Quick answer: BRuO3 has a room-temperature ML-estimated Debye temperature θ_D of 518 kelvins.
Keep in mind that the ML-estimated Debye temperature Θ_D of LaNb4Cu3O12 is 394 K.